Machine-learning estimates, not calculations

Within ML-estimated HSE06, Ta on the Hf site next to interstitial Cr in monoclinic HfO2 is found to have a binding energy (positive if they attract) (Ta_Hf(+1) + Cr_i(+4) → Ta_Hf–Cr_i(+5)) of -0.69 eV.